ML-r²SCAN with hybrid band edges predicts that the Si0.8Sc0.2O1.16N0.5/InGaAs2 interface (remark: a learned potential made the glass; this method failed a lab check) has a conduction-edge offset (barrier for electrons) of 3.67 eV.

ML-r²SCAN with hybrid band edges gives the Be2Ho2O5/4H-SiC interface (remark: a learned potential made the glass; this method failed a lab check; 4f levels left out) a conduction-edge offset (barrier for electrons) of 0.77 eV.

ML-r²SCAN with hybrid band edges predicts that the Sc2Ba2O5/GaN interface (remark: a learned potential made the glass; this method failed a lab check) has a conduction-edge offset (barrier for electrons) of 1.55 eV.

ML-r²SCAN with hybrid band edges gives the B0.6Hf0.4O1.46N0.16/GaN interface (remark: a learned potential made the glass; this method failed a lab check) a conduction-edge offset (barrier for electrons) of 2.86 eV.